Learned estimates of DFT results for possibly hypothetical materials:

melt-quenched amorphous As43Te35Se22 was studied in ML-r2SCAN+rVV10 (remark: a learned potential made the glass), where its elastic modulus equals 18.0 GPa.
Within ML-HSE06, on the structure from r2SCAN, Mg3Ta2O8 (C2/c) is found to have an ε_∞ (HSE06) of 3.27.
Within ML-r2SCAN+rVV10, ZnSiAs2 (P-4m2) is found to have an effective mass of holes of 0.314 m0.
Within ML-r2SCAN+U, CsAlZn2Fe2O7 (Ima2) (remark: without LO-TO splitting) is found to have a highest-frequency Γ mode without LO–TO splitting of 815 cm⁻¹.
Within ML-r2SCAN+rVV10 with HSE06 band edges, P63/mmc MoSe2(0001)/C2/m As2Te3(100) is found to have a ΔE_v (MoSe2 relative to As2Te3) of -0.40 eV.
Sc5CoRhPb2 (I4/m) was studied in ML-DFT (r2SCAN), where its estimated bandgap energy equals 0.00 eV.
Within ML-DFT (r2SCAN), the (10-2) surface of HoAlSe3 (P21/c) is found to have a surface energy γ of 0.41 J/m^2.
Within ML-DFT (r2SCAN), Tb3P6O6As8 (P21/c) (at 300 K) is found to have a phonon thermal conductivity of the isotopically pure crystal of 1.88 W m-1 K-1.
Within ML-r2SCAN with hybrid band edges, a-Ba0.9Si0.1O1.1 deposited on InAlAs2 (remark: a learned potential made the glass; this method failed a lab check) is found to have a ΔE_c (Ba0.9Si0.1O1.1 relative to InAlAs2) of 1.13 eV.
Li2CaZr2N4 (R-3m) was studied in ML-r2SCAN, quasi-harmonic to first order, where its average linear CTE at room temperature (r2SCAN) equals 11.4 10⁻⁶/K.
Within ML-hybrid DFT (HSE06), a Si(B) center in Sr2CaBN3 (P4/mmm) (remark: further charges may be stable) is found to have a (-/0) CTL above the VBM of 0.47 eV.
A H(i) center in V2O5 (Cmcm) was studied in ML-hybrid DFT (HSE06) (remark: further charges may be stable), where its (0/+) CTL above the VBM equals 2.64 eV.
Within ML-r2SCAN+rVV10 with HSE06 band edges, Ibam SiS2(100)/Ibam SiS2(010) is found to have a ΔE_v (film relative to the substrate) of -0.02 eV.
a-Ga39Ge20Ag41 was studied in ML-r2SCAN+rVV10 (remark: a learned potential made the glass), where its mass per unit volume equals 7.31 g/cc.
Within ML-DFT (r2SCAN), a-Fe61B20Co19 (remark: a learned potential made the glass) is found to have a mass per unit volume of 7.57 g/cc.
Within ML-r2SCAN+rVV10 with HSE06 band edges, a Fe(Cd) center in ordered CdTe0.25Se0.25S0.5 (I-42m) (remark: further charges may be stable) is found to have a (0/+) CTL above the VBM of 0.60 eV.